Machine-learning estimates, not calculations

compound  method  remark  work of separation [J/m²]
Cu(001) on WO3(−101) (monoclinic tungsten trioxide structure)  surrogate r2SCAN+rVV10  this method failed a lab check: a work of adhesion's change between two substrates  0.92
P-3m1 Tm2O2S(0001) on I-42d AgGaS2(110)  surrogate r2SCAN+rVV10  -  0.68
hexagonal La (0001) on top of BiCuS2 (001)  surrogate r2SCAN+rVV10  this method failed a lab check: work of separation  3.09
CoSn (10-10) on top of WB2 (0001)  surrogate r2SCAN+rVV10  -  4.39
P-62m TaN(10-11) on I4/mcm Hf2Ge(211)  surrogate r2SCAN+rVV10  -  3.83
TiSi2 (010) [Fddd] on top of LiOH (001)  surrogate r2SCAN+rVV10  this method failed a lab check: work of separation  0.32
LiPb (10-11) on top of WC (11-20)  surrogate r2SCAN+rVV10  -  2.34
Ti(0001) on LiAlO2(100) (γ-LiAlO2 structure)  surrogate r2SCAN+rVV10  this method failed a lab check: a work of adhesion's change between two substrates  1.28
GaAs (100) on top of AlP (110)  surrogate r2SCAN+rVV10  -  1.56
Pd (111) on top of BaCu2O2 (112)  surrogate r2SCAN+rVV10  this method failed a lab check: work of separation  1.59
HoTl (100) on top of Th (100)  surrogate r2SCAN+rVV10  -  2.33
P63/mmc CuS(0001) on P63/mcm Zr5Si3(10-10)  surrogate r2SCAN+rVV10  -  4.25
α-W (100) on top of Nb5Se4 (110)  surrogate r2SCAN+rVV10  -  2.76
In (101) on top of Ba3As2O8 (0001)  surrogate r2SCAN+rVV10  this method failed a lab check: work of separation  0.37
NaScO2 (10-11) on top of Cu2HgSiTe4 (103)  surrogate r2SCAN+rVV10  -  0.84
Ru2B3 (10-10) on top of cubic GeTe (110)  surrogate r2SCAN+rVV10  this method failed a lab check: work of separation  1.78